# ML estimates for known or invented materials

With ML-r2SCAN+U+rVV10 and HSE06, we obtain for MoO(VO<sub>4</sub>) (P4/n, no. 85) a real part of the refractive index of 2.1.
Calculations on Cs<sub>2</sub>GaH<sub>4</sub>F<sub>10</sub> (Im-3, no. 204) with ML-r2SCAN+U and HSE06 yield a real part of the refractive index of 1.37.
With ML-DFT-HSE06, we obtain for LiFe<sub>2</sub>P<sub>3</sub>O<sub>10</sub> (P2<sub>1</sub>/m, no. 11) a real part of the refractive index of 1.66.
With ML-PBEsol+U, we obtain for perovskite GdTiO<sub>3</sub> a real part of the refractive index of 2.5.